Surrogate-model predictions

{"formula": "film of HfO2 (001) (Pbca) on cubic BaSe (100)", "xc": "estimated r²SCAN+rVV10", "work of separation [J/m2]": 0.88}
{"formula": "Fd-3m C(100) on P63/mmc Sc2O2S(0001)", "xc": "estimated r²SCAN+rVV10", "work of separation [J/m2]": 2.18}
{"formula": "film of orthorhombic ZrGe2 (010) on monoclinic ZnAs2 (100)", "xc": "estimated r²SCAN+rVV10", "remark": "this method failed a lab check: work of separation", "work of separation [J/m2]": 1.4}
{"formula": "film of bcc Nb (111) on fcc Pt (100)", "xc": "estimated r²SCAN+rVV10", "work of separation [J/m2]": 6.29}
{"formula": "film of cubic ScPtSb (110) on cubic Si (100)", "xc": "estimated r²SCAN+rVV10", "work of separation [J/m2]": 2.15}
{"formula": "film of fcc Cu (100) on trigonal CaMg2N2 (0001)", "xc": "estimated r²SCAN+rVV10", "remark": "this method failed a lab check: work of separation", "work of separation [J/m2]": 1.34}
{"formula": "Pnma GeSe(100) on P-3m1 La2O3(01-11)", "xc": "estimated r²SCAN+rVV10", "work of separation [J/m2]": 0.66}
{"formula": "Pt(111) on Ti-ended Ti5Si3(10−11) (Mn5Si3 structure)", "xc": "estimated r²SCAN+rVV10", "remark": "this method has passed no lab check, and failed one on pairs that react", "work of separation [J/m2]": 5.42}
{"formula": "RuAl (110)/LaInO3 (100)", "xc": "estimated r²SCAN+rVV10", "remark": "this method failed a lab check: a work of adhesion's change between two substrates", "work of separation [J/m2]": 2.18}
{"formula": "Cu3Au (111)/Na2O (111)", "xc": "estimated r²SCAN+rVV10", "remark": "this method failed a lab check: a work of adhesion's change between two substrates", "work of separation [J/m2]": 0.61}
{"formula": "film of α-Al (100) on cubic ZrRu (111)", "xc": "estimated r²SCAN+rVV10", "work of separation [J/m2]": 4.36}
{"formula": "Pt(001) on Mo2N(001) (anti-anatase structure)", "xc": "estimated r²SCAN+rVV10", "remark": "this method has passed no lab check, and failed one on pairs that react", "work of separation [J/m2]": 4.2}